Approximate values from a learned model.

When a CuAu(101) coating on MoN(10−10) is calculated with ML-r2SCAN+rVV10 (remark: this method failed a lab check), the work of separation W_sep is 1.97 J m⁻².
When a dilute Mg solute in Ta (Im-3m) is calculated with ML-r2SCAN, the solution enthalpy referenced to the pure solute element is 1.17 eV.
When Al2 Pd5 Y1 (No. 139) is calculated with ML-r2SCAN, the ΔH_f is -0.93 eV atom⁻¹.
We ran ML-r2SCAN+rVV10 on a-B17Si17Ge2.2O63.8 (remark: a learned potential made the glass) and found that its tensile modulus is 39.4 GPa.
When MgGa2H8 (P-3m1) is calculated with ML-r2SCAN+rVV10, the ΔH_f is -0.04 eV atom⁻¹.
We ran ML-r2SCAN on a crystalline MoTaN2/a-HfO2 stack, with 7 O/nm² at the interface (remark: a learned potential made the glass; this method failed a lab check) and found that its effective workfunction Φ_eff is 5.15 eV.
When a-Zr15.7Hf12.3Ti5.3O66.7 is calculated with ML-r2SCAN+rVV10 (remark: a learned potential made the glass), the tensile modulus is 140 GPa.
When Co1 Mg30 O32 Y1 (No. 123) is calculated with ML-r2SCAN+U, the G is 126 GPa.